Neural-network predictions for real and hypothetical materials (not simulated directly)

Q: What does ML-r2SCAN meta-GGA give for Ta₇₁Ni₂₁N₈ glass (remark: a learned potential made the glass)?
A: The density is 15.07 g/cm³.

Q: What does ML-r2SCAN meta-GGA give for Te₀.₆₅Ta₀.₃₅O₁.₅₃N₀.₄₃ glass (remark: a learned potential made the glass)?
A: The formation energy is -1.68 eV/atom.

Task: estimate the ML-r2SCAN+rVV10 with HSE06 band edges result for the interface between Ag(111) and α-cristobalite-type SiO₂(111).
Answer: electron barrier 4.79 eV

Q: What does ML-r2SCAN meta-GGA give for the Ru₃Fe–Al₂O₃ interface (remark: a learned potential made the glass; this method failed a lab check)?
A: The effective work function is 4.55 eV.

Q: What does ML-r2SCAN+rVV10 give for the Ti₃C₂Cl₂/1L MoTe₂ junction?
A: The unrelaxed work of separation is 0.26 J/m².

Q: What does ML-r2SCAN meta-GGA give for La₃NiFeO₇ (P6₃, hexagonal)?
A: The shear modulus is 53 GPa.

Task: estimate the ML-r2SCAN meta-GGA result for a dilute Sb solute in La (P63/mmc).
Answer: heat of solution from its element -2.39 eV

Q: What does ML-r2SCAN+rVV10 give for HfO₂-ZrO₂-Al₂O₃-SiO₂ glass (21.2 mol% ZrO₂, 8.5 mol% SiO₂ and 5.8 mol% Al₂O₃, balance HfO₂) (remark: a learned potential made the glass)?
A: The Young's modulus is 141 GPa.

Q: What does ML-r2SCAN meta-GGA give for GaTeI (100) (P2₁/c, monoclinic)?
A: The ionization potential is 6.19 eV.

Task: estimate the ML-r2SCAN meta-GGA result for RuSe₃O₉ (Cc, monoclinic).
Answer: estimated band gap 0.64 eV

Q: What does ML-r2SCAN meta-GGA give for Zr₃FeSnBi₂Pd₂ (P1, triclinic)?
A: The static dielectric constant is 29.1.

Q: What does an ML model of a learned potential give for Se₈₂Si₁₁Ge₇ glass?
A: The density is 3.70 g/cm³.

Task: estimate the ML-RPBE result for the (001) surface of CdBe3Sb2N6 (P21).
Answer: adsorption energy of N by RPBE 1.75 eV

Q: What does ML-r2SCAN+rVV10 give for AgPdAu₂F₁₂ (P-1, triclinic) (remark: without LO-TO splitting)?
A: The highest zone-center phonon is 645 cm-1.

Q: What does ML-r2SCAN with HSE06 band edges give for a PdSi contact on ZnO(0001) (remark: this method failed a lab check)?
A: The electron barrier is -0.46 eV.

Q: What does ML-r2SCAN0 give for CsLi₆BiO₆ (R-3m, rhombohedral) (remark: without LO-TO splitting)?
A: The highest zone-center phonon is 658 cm-1.

Task: estimate the ML-r2SCAN+rVV10 result for SiO₂-ZrO₂-GeO₂ glass (27 mol% ZrO₂ and 15 mol% GeO₂, balance SiO₂) (remark: a learned potential made the glass).
Answer: formation energy -2.94 eV/atom

Task: estimate the ML-r2SCAN+rVV10 result for PbLu₂Se₄ (211) (I-42d, tetragonal).
Answer: surface energy 0.69 J/m2

Q: What does ML-r2SCAN meta-GGA give for amorphous Zn42Nb29N19H10 at 2.817 g/cm³ (remark: a learned potential made the glass)?
A: The static dielectric constant is 17.6.

Q: What does ML-r2SCAN meta-GGA give for ZnBe₁₅O₁₆ (I4₁/a, tetragonal) (temperature: 300)?
A: The mean lattice thermal conductivity with one isotope of each element at 300 K by the Boltzmann equation in r2SCAN is 56 W/(m K).

Task: estimate the ML-r2SCAN meta-GGA result for La₃ZrScFe₁₄Si₃ (Cmmm, orthorhombic).
Answer: plasma frequency 2.31 eV

Q: What does ML-r2SCAN meta-GGA give for CdMnSe2 (R3m)?
A: The electron effective mass is 0.188 m_e.

Task: estimate the ML-r2SCAN+D3 result for amorphous Ga38Sb50Si12 (remark: a learned potential made the glass).
Answer: estimated gap without tail states 1.29 eV

Task: estimate the ML-r2SCAN meta-GGA result for La₂Pd₂Ag₃ (C2/m, monoclinic).
Answer: shear modulus 23.7 GPa

Q: What does ML-r2SCAN meta-GGA give for Ge and S on each other's sites in GeS (P42/mmc) (charge: 0)?
A: The energy to exchange two nearby atoms is 1.98 eV.

Task: estimate the ML-r2SCAN meta-GGA result for Pt2Ga3 on Si(001), with segregated Al.
Answer: interface energy 0.54 J/m²

Q: What does ML-r2SCAN+U give for Ba₂CoB₆O₁₂ (R-3, rhombohedral)?
A: The formation energy is -2.75 eV/atom.

Task: estimate the ML-r2SCAN meta-GGA result for a single indium impurity atom in Zr (P6₃/mmc, hexagonal).
Answer: heat of solution from its element -0.91 eV

Task: estimate the ML-HSE06 hybrid DFT result for LiGeAsO₃ (P6₃, hexagonal) (remark: without LO-TO splitting).
Answer: highest zone-center phonon 870 cm-1

Q: What does ML-r2SCAN+rVV10 with HSE06 band edges give for a film of orthorhombic PtF₄(010) on cubic CdF₂(111)?
A: The valence offset (film less substrate) is 0.39 eV.

Q: What does ML-r2SCAN+rVV10 give for Ca₄Y₉MgN₁₆ (C2/m, monoclinic)?
A: The estimated band gap is 0.00 eV.

Task: estimate the ML-r2SCAN meta-GGA result for Sr₂Gd₂SiGeN₆ (P2₁2₁2₁, orthorhombic).
Answer: formation energy -1.30 eV/atom